Surrogate-model predictions

| formula | functional | ideal work of separation (W$_{sep}$) [J/m2] |
|---|---|---|
| orthorhombic SrHfO$_{3}$(010)/monoclinic Ba$_{2}$ZnO$_{3}$(001) interface | estimated r2SCAN+rVV10 | 1.7 |
| hexagonal Mg(0001)/L12 VRh$_{3}$(100) interface | estimated r2SCAN+rVV10 | 3.5 |